Estimated by a model fitted to DFT

With ML-estimated hybrid DFT (HSE06), we obtain for the Li_{i}-N_{C} complex in 4H-silicon carbide a binding energy (positive if they attract) (Fermi level at the valence band's top) of -0.47 eV.